an ML model of a learned potential predicts that glassy SiAsTeSe (atomic ratio Si:As:Te:Se = 5:17:66:12) has a mass per unit volume of 5.25 g/cc.
an ML model of a learned potential predicts that glassy GeSbTeSe (atomic ratio Ge:Sb:Te:Se = 39:13:24:24) has a mass per unit volume of 5.20 g/cc.
an ML model of a learned potential predicts that glassy Si24Sc12.4O57.9N5.7 has a mass per unit volume of 2.75 g/cc.
an ML model of a learned potential predicts that glassy GeSbTe (atomic ratio Ge:Sb:Te = 22:5:73) has a mass per unit volume of 5.46 g/cc.
an ML model of a learned potential predicts that glassy GeAsSbTe (atomic ratio Ge:As:Sb:Te = 36:41:5:18) has a mass per unit volume of 5.12 g/cc.
an ML model of a learned potential gives glassy Al20.4La14.5Si4.3O60.9 a mass per unit volume of 4.32 g/cc.
an ML model of a learned potential predicts that glassy GeSiTeS (atomic ratio Ge:Si:Te:S = 14:22:12:52) has a mass per unit volume of 2.48 g/cc.
an ML model of a learned potential predicts that glassy AsSbS (atomic ratio As:Sb:S = 22:17:61) has a mass per unit volume of 3.41 g/cc.
an ML model of a learned potential gives glassy GaSiAsTeSe (atomic ratio Ga:Si:As:Te:Se = 13:23:24:34:6) a mass per unit volume of 4.49 g/cc.
an ML model of a learned potential gives amorphous S43As23Ga6Se28 a mass per unit volume of 3.41 g/cc.
an ML model of a learned potential gives glassy SiSbTeSe (atomic ratio Si:Sb:Te:Se = 21:4:65:10) a mass per unit volume of 4.64 g/cc.
an ML model of a learned potential predicts that glassy Si25.1Y10.8O59.6N4.5 has a mass per unit volume of 3.19 g/cc.
an ML model of a learned potential gives glassy GaSiTeSe (atomic ratio Ga:Si:Te:Se = 3:17:69:11) a mass per unit volume of 4.77 g/cc.
an ML model of a learned potential gives glassy Al21.4Sc10.9Mg9.6O58.1 a mass per unit volume of 3.19 g/cc.
an ML model of a learned potential gives glassy Si21Mg13.9Ta2.6O62.5 a mass per unit volume of 2.97 g/cc.
an ML model of a learned potential gives amorphous Si75Al15Ta10 oxide a mass per unit volume of 2.73 g/cc.